Sn3CO4(100) surface [Cmcm] by ML-DFT (r2SCAN) -> ionization energy 5.3 eV
Ca3TeS2(01-16) surface [P-3m1], from the bulk band edges by ML-hybrid DFT (HSE06) -> ionization energy 4.5 eV
ZrMgN2 [P4/mmm], migration of the N vacancy, path: the easiest by ML-r²SCAN on a learned potential's paths -> migration barrier 2.0 eV
ThTe2O6 [Pbcn] by ML-r²SCAN+rVV10 -> bulk modulus 68 GPa
amorphous Si36Zn35Ga29 oxide by ML-DFT (r2SCAN) (remark: a learned potential made the glass) -> static dielectric constant 8
RbInP2S7 [C2] by ML-DFT (r2SCAN) (remark: without LO-TO splitting) -> highest zone-center phonon frequency 600 cm-1
SiNiH2 [I4/mmm] by ML-DFT (LDA) -> bulk modulus 92 GPa
a-La0.5Zr0.35Te0.11Pb0.04O1.71 by ML-r²SCAN+rVV10 (remark: a learned potential made the glass) -> Young's modulus 84 GPa
NaBa2Ag(BO3)2 [P21/c] by ML-DFT (r2SCAN) -> hole mass 4 m_e
CaMg3GeN4(121) surface [I41/a], from the bulk band edges by ML-DFT (r2SCAN) -> ionization energy 4.3 eV
FrPt3Ca5Al(0001) surface [R-3m] by ML-r²SCAN+rVV10 -> work function 2.2 eV
K2SnTe3(010) surface [Pnma] by ML-r²SCAN+rVV10 -> ionization energy 4.0 eV
YBiBr2F4 [Pca21] by ML-r²SCAN+D4 -> formation energy -2.9 eV/atom
a-Sb22Se12Te66 by ML-r²SCAN+D3 (remark: a learned potential made the glass) -> predicted gap without tail states 0.9 eV
Pd5Ag2Fe(114) surface [I4/mmm] by an ML model of the study of adsorption in HSE06+D4 (starting from r²SCAN's structures) -> adsorption energy of N by HSE06+D4 0.7 eV
Sr3MgGe2(010) surface [Ibam], from the bulk band edges by ML-hybrid DFT (HSE06) -> ionization energy 2.4 eV